Estimated by a model fitted to DFT

silicon, Sn_Si-Pd_Si pair by ML-estimated HSE06 -> E_b (> 0 is attractive) for n-type limit, E_F = E_c 0.13 eV
fluorite ceria, Cu_i-Mg_Ce pair by surrogate HSE06 -> E_b (> 0 is attractive) for Mg_Ce^{-1} + Cu_i^{+2} -> (Mg_Ce-Cu_i)^{+1} 1.59 eV
gallium nitride, O_i-Cu_Ga pair by ML-estimated HSE06 -> E_b (> 0 is attractive) for E_F = E_v + E_g/2 0.63 eV
zircon-type hafnium silicate, Sn_Si-B_Hf pair by ML-estimated HSE06 -> E_b (> 0 is attractive) for B_Hf^{0} + Sn_Si^{0} -> (B_Hf-Sn_Si)^{0} 0.98 eV
rhombohedral lanthanum aluminate, Cu_i-Zn_Al pair by ML-estimated HSE06 -> E_b (> 0 is attractive) for neutral defects 4.98 eV
2H-tungsten diselenide, O_i-Sc_W pair by ML-predicted HSE06 -> E_b (> 0 is attractive) for Sc_W^{+1} + O_i^{0} -> (Sc_W-O_i)^{+1} 0.96 eV
monoclinic hafnium oxide, Mn_i-Sn_Hf pair by estimated HSE06 -> E_b (> 0 is attractive) for Sn_Hf^{-2} + Mn_i^{0} -> (Sn_Hf-Mn_i)^{-2} 0.44 eV
diamond-cubic Ge [Fd-3m], Cl on Ge's site next to S on Ge's site by ML-estimated HSE06 -> E_b (> 0 is attractive) for E_F = E_v + E_g/2 2.01 eV
monoclinic zirconia, N_i-Re_Zr pair by ML-estimated HSE06 -> E_b (> 0 is attractive) for Re_Zr^{+3} + N_i^{+3} -> (Re_Zr-N_i)^{+6} -1.34 eV
α-quartz silica, Li_i-Sr_Si pair by ML-estimated HSE06 -> E_b (> 0 is attractive) for Sr_Si^{-2} + Li_i^{+1} -> (Sr_Si-Li_i)^{-1} 2.87 eV
zinc-blende Si0.5Ge0.5, N_Si-As_Si pair, an ordered alloy by ML-predicted HSE06 -> E_b (> 0 is attractive) for As_Si^{+1} + N_Si^{0} -> (As_Si-N_Si)^{+1} 0.16 eV
InGaZnO4 [P2/m], Ca on Zn's site next to interstitial In, an ordered alloy by ML-predicted HSE06 -> E_b (> 0 is attractive) for Ca_Zn^{0} + In_i^{+1} -> (Ca_Zn-In_i)^{+1} 0.25 eV